Formula; Space group; Method; ωp [eV]
tetragonal ZrAu₂LiGe; #129; ML-DFT-r2SCAN; 3.82
Ag4Zn2Ga5; P2/m; ML-DFT-r2SCAN; 6.32